Machine-learning estimates, not calculations

Formula & Space group & System & Method & Result \\
\hline
ordered Hf$_{0.5}$Zr$_{0.5}$O$_{2}$ & Pc & Re$_\text{Zr}$–Al$_\text{Zr}$ center, an ordered alloy & estimated DFT-HSE06 & pairing energy for Fermi energy at the conduction band edge (positive if bound) -0.26 eV \\
4H-silicon carbide & - & Ni$_\text{i}$–Sc$_\text{Si}$ center & ML-estimated DFT-HSE06 & pairing energy for neutral defects (positive if bound) 1.7 eV \\
baddeleyite-type hafnia & - & Y$_\text{Hf}$–Se$_\text{O}$ center & estimated DFT-HSE06 & pairing energy for neutral defects (positive if bound) 1.63 eV \\
sapphire (aluminum oxide) & - & Li$_\text{Al}$–Hf$_\text{Al}$ center & ML-DFT-HSE06 & pairing energy for neutral defects (positive if bound) 6.54 eV \\
2H-MoS2 & P63/mmc & Mg on Mo's site next to O on S's site & estimated DFT-HSE06 & pairing energy for neutral defects (positive if bound) 0.86 eV \\